All values below are estimates from a machine-learned model of what the named method would give, not calculations or measurements. Some random noise has been added.

Turning to a Pd-on-Ge substitution complexed with a La-on-Si substitution (Pd_Ge–La_Si) in zinc blende Si0.5Ge0.5 (chemically ordered alloy), the ML-predicted HSE06 hybrid DFT binding energy Eb for neutral pair from neutral constituents (energy released on pairing) amounts to 2.1 eV.
Estimated attachment energy (one extra neutral interstitial joining a neutral cluster, positive if bound) for the defect in diamond-cubic Ge made by adding interstitial sulfur to a vacant site bordered by one Sn in substitutional positions (ML-predicted HSE06 hybrid DFT): 2.96 eV.
The table lists the ML-predicted HSE06 hybrid DFT total binding energy (neutral cluster relative to all its separate neutral parts, positive if bound) for a single C2SnV defect in silicon (Si) as about 1.91 eV.
Turning to an interstitial silver atom trapped by a monovacancy with two Sn substituted in its first shell in diamond cubic Si (Fd-3m) (remark: all defects neutral), the ML-predicted HSE06 hybrid DFT stepwise interstitial binding energy amounts to 2.9 eV.
Modelling Cr on Si's site next to O on Ge's site in zinc-blende SiGe (F-43m, an ordered alloy) with ML-predicted HSE06 hybrid DFT, one finds that the E$_{bind}$ for neutral defects (positive = bound) is about 2.1 eV.
Turning to Y(Si)-In(Si) in Si, the ML-predicted HSE06 hybrid DFT pair binding energy (positive = bound) for neutral pair from neutral constituents amounts to about 1.2 eV.
If ML-predicted HSE06 hybrid DFT is used for the B_i defect attached to the PV cluster in diamond-cubic Ge (Fd-3m), the resulting capture energy (drop in energy on adding one neutral interstitial to the neutral cluster) is 5.2 eV.
If you need the pairing energy for neutral pair from neutral constituents (positive means attraction) for an iron-on-germanium substitution complexed with a hafnium interstitial defect in zinc-blende Si₀.₅Ge₀.₅ (an ordered alloy), ML-predicted HSE06 hybrid DFT gives 2.55 eV.
The ML-predicted HSE06 hybrid DFT functional places the pairing energy for neutral pair from neutral constituents (energy released on pairing) for the Re–Ga complex (Re<sub>Si</sub>–Ga<sub>Si</sub>) in elemental silicon-I at 0.1 eV.
